Values estimated by a neural network (not first-principles results).

We ran ML-r²SCAN on CoFePt6 (P4/mmm) and found that its product of resistivity and mean free path is 9 ×10⁻¹⁶ Ω m². When the V-ended V2AlC (0001) (211 MAX structure)/Ga (010) interface is calculated with ML-r2SCAN+rVV10 (remark: this method failed a lab check), the work of adhesion (limited to the metal's work of cohesion) is 2.6 J m-2. We ran ML-r²SCAN on Co9Si4B2 (I-42m) and found that its C_abs/V of a small sphere in water (400–700 nm) is 14 μm²/μm³. When Dy4Te3S4 (C2/m) (T = 300 K) is calculated with ML-r2SCAN+rVV10, the median phonon group velocity (heat-carrying modes) is 1.8 km s⁻¹. When Ti2V2Pd12Ru3W2 (P63/mmc) is calculated with ML-r²SCAN, the reflectivity for light of wavelength 450 nm is 63 %. We ran ML-r²SCAN on Ag16Cd7TcSi8O8Se24 (Cm) and found that its density is 5.6 g/cc. We ran ML-r2SCAN+rVV10 on Ba3Li6Si3Te4S8 (Cm) and found that its heat of formation with spin-orbit effects included is -1.4 eV per atom. When Ta5Cr4Cu2 (Cmmm) is calculated with ML-r²SCAN, the density is 13 g/cc. When Be2TiRuO6 (P4/mmm) is calculated with ML-r²SCAN, the magnetic moment is 0.00 μB per atom. We ran ML-r²SCAN on Y4Cu3Ge8B2Pd3 (P-62m) and found that its imaginary part of the interband dielectric function at 0.75 eV is 48. We ran ML-r2SCAN shifted to the HSE06 gap on K2BaNb2O7 (I4/mmm) and found that its V_d is 23. When TeF3 (P321) is calculated with ML-r²SCAN, the transverse sound velocity is 1.4 km s⁻¹. When the B6As (01-12) (R-3m)/LaOS (110) (Cmce) interface is calculated with ML-r2SCAN+rVV10, the potential step due to the interface dipole is 1.9 eV. We ran ML-r²SCAN on BaZr11Al (C2/m) and found that its reflectivity for light of wavelength 633 nm is 60 %. We ran ML-r²SCAN on Ni2PGe (R-3m) and found that its C_abs/V of a small sphere in water (400–700 nm) is 17 μm²/μm³. We ran ML-r²SCAN on YZrGe4 (Amm2) and found that its imaginary part of the interband dielectric function at 2 eV is 21. We ran ML-r²SCAN on Er2MnFe3 (R-3m) (remark: 4f moments left out) and found that its absolute DOS spin polarization at E_F is 8 %. We ran ML-r2SCAN+rVV10 on Ni5PtTe12 (C2/m) and found that its ρλ figure of merit along the worst transport axis is 27 ×10⁻¹⁶ Ω m². We ran ML-r²SCAN on Pd2ZnAu (P4/mmm) and found that its predicted E_g (with SOC) is 0.0 eV. When Ta3O (Pm-3n) is calculated with ML-r²SCAN, the colour parameter L* is 81. We ran ML-r²SCAN on Nd3Mn4Sn4 (Immm) and found that its Pugh's ductility index (B/G) is 1.5. When ScFeGa2 (Pnma) is calculated with ML-r²SCAN, the lowest plasma frequency ω_p is 1.4 eV. We ran ML-r2SCAN+U on CuSnO2 (P63/mmc) (T = 300 K) and found that its lattice thermal diffusivity α_L is 5 mm²/s. We ran ML-r²SCAN on CuMn2AlGe2 (P4mm) and found that its imaginary part of the interband dielectric function at 3 eV is 16.